ML-r²SCAN+rVV10 predicts that the NbC(100)–MoSi<sub>2</sub>N<sub>4</sub> monolayer interface has a work of adhesion W<sub>adh</sub> for rigid separation of 0.46 J/m².
ML-r2SCAN meta-GGA predicts that the (110) surface of Hf5N2 in C2/c has a work function φ of 3.39 eV.
ML-r²SCAN+rVV10 gives tetragonal BaTiO<sub>3</sub>(110)/monoclinic Y<sub>2</sub>MoO<sub>6</sub>(010) (remark: this method failed a lab check) an interfacial work of separation of 1.90 J/m².
ML-r2SCAN meta-GGA predicts that Sr<sub>5</sub>As<sub>2</sub>S<sub>2</sub> (20-1) in #12 has an IP of 3.10 eV.
ML-r²SCAN+rVV10 with HSE06 band edges gives the trirutile MgSb<sub>2</sub>O<sub>6</sub>(100)/tetragonal Bi<sub>2</sub>O<sub>2</sub>Se(103) heterointerface a valence band offset ΔE<sub>v</sub> (positive if lower in Bi<sub>2</sub>O<sub>2</sub>Se) of -2.43 eV.
ML-r2SCAN meta-GGA predicts that Al<sub>8</sub>N<sub>5</sub> (10-11) in #166 has a work function φ of 3.94 eV.
ML-r2SCAN meta-GGA predicts that WIn<sub>2</sub>O<sub>6</sub> (110) in #136 (from the bulk band edges) has an IP of 7.77 eV.
ML-r2SCAN meta-GGA predicts that CrRh<sub>3</sub> in #225 has a bulk modulus K of 237 GPa.